Estimates from a network trained on simulations for materials that may not exist (not simulated directly):

ML-r2SCAN+rVV10 with HSE06 band edges run on Al2AsP (R3m), C on P's site, in the growth that favours it most (remark: further charges may be stable) finished: defect formation energy at mid-gap = 1.1 eV
ML-r²SCAN run on FeWCoB glass (atomic ratio Fe:W:Co:B = 50:12:10:28) (remark: a learned potential made the glass) finished: mass density (ρ) = 9.4 g cm⁻³
ML-HSE06 with spin–orbit coupling run on Hg0.6875Cd0.3125Te/MgS0.25Se0.4375Te0.3125 on CdSe0.5Te0.5(001) (remark: this method failed a lab check) finished: conduction-band edge of MgS0.25Se0.4375Te0.3125 above that of Hg0.6875Cd0.3125Te = 1.4 eV
ML-PBEsol run on trigonal Cs3Ta3ReSi6Au9 (P3m1, No. 156) finished: resistivity ρ at 300 K = 56 μΩ-cm
ML-r2SCAN with HSE06 band edges run on trigonal Cu2CaGaO4 (P-3m1, No. 164), antisite gallium on the calcium sublattice (Ga_Ca) (remark: further charges may be stable) finished: charge-state transition level (+/0) referenced to the VBM = 1.8 eV
ML-r²SCAN run on orthorhombic CaLa3Ga2 (Pmc2_1, No. 26) finished: plasma energy = 1.6 eV
ML-r2SCAN+rVV10 run on triclinic CsTh2I5 (P1, No. 1) finished: shear modulus = 9 GPa
ML-r2SCAN+rVV10 with HSE06 band edges run on YIn23Al8P32 (P-42m), Ge on P's site, in the growth that favours it most (remark: further charges may be stable) finished: defect formation energy at mid-gap = 0.7 eV
ML-r2SCAN+rVV10 run on triclinic Na3In2CuGeTe8 (P1, No. 1) finished: shear modulus = 8 GPa
ML-r2SCAN+rVV10 run on monoclinic NaReO4 (sodium perrhenate) (P2_1/c, No. 14) finished: bulk modulus B_0 = 24 GPa
ML-r2SCAN+rVV10 run on monolayer phosphorene on PdBi2 finished: work of separation without relaxation = 0.4 J m⁻²
ML-r²SCAN run on Tm5Bi11O24 (P1) finished: heat of formation = -2.1 eV/atom
an ML model of a learned potential run on Si–Ta–Mg–Al–O glass (21.7 at.% Si, 5.5 at.% Ta, 4.8 at.% Mg, 2.4 at.% Al and 65.6 at.% O) finished: mass density (ρ) = 3.2 g cm⁻³
ML-r²SCAN run on tetragonal Y2TaIr4Ge3 (P-4m2, No. 115) finished: shear modulus = 56 GPa
ML-r2SCAN with HSE06's shift run on amorphous Ga29Ge15Te56 (remark: a learned potential made the glass; this method failed a lab check) finished: predicted optical gap E_opt from Tauc extrapolation = 0.8 eV
ML-r²SCAN run on tetragonal Au5ZnSb (P4/mmm, No. 123) finished: plasma energy = 7.0 eV
ML-HSE06 run on monoclinic Ca5ZnO6(31-1) surface (C2/m, No. 12), from the bulk band edges finished: ionization potential = 5.2 eV
ML-r2SCAN+rVV10 run on Hf–Si–Al–Zr–O glass (19.1 at.% Hf, 6.1 at.% Si, 4.4 at.% Al, 4.4 at.% Zr and 65.9 at.% O) (remark: a learned potential made the glass) finished: E-modulus = 131 GPa
ML-r2SCAN+U run on tetragonal BaYNiO4 (I4mm, No. 107) finished: bulk modulus B_0 = 143 GPa
an ML model of the study of a defect (r2SCAN, against HSE06's band edges, with one trapped carrier's self-interaction removed) run on MgBeAl2Si2N6 (P21), interstitial Na (remark: further charges may be stable) finished: mid-gap defect formation energy in the most favourable chemical-potential limit = 3.5 eV
ML-r2SCAN+U run on tetragonal K3Ni2Br7 (I4/mmm, No. 139) finished: effective hole mass = 2.1 mₑ
ML-HSE06 with spin–orbit coupling run on Si1−xSnx (x = 0.0625)/Al0.6875Ga0.3125As0.3125P0.6875 interface on a (001) Si0.75Ge0.25 substrate (remark: this method failed a lab check) finished: valence-band edge of Si0.9375Sn0.0625 above that of Al0.6875Ga0.3125As0.3125P0.6875 = 0.5 eV
ML-r2SCAN+U+rVV10 run on triclinic CuRu2(TiO)6Cl6·8H2O (P-1, No. 2) finished: electron effective mass = 15 mₑ
ML-r2SCAN with hybrid band edges run on Ge0.9Hf0.1O1.22Sb0.52/4H-SiC (remark: a learned potential made the glass; this method failed a lab check) finished: conduction-edge offset (Ge0.9Hf0.1O1.22Sb0.52 relative to 4H-SiC) = 0.0 eV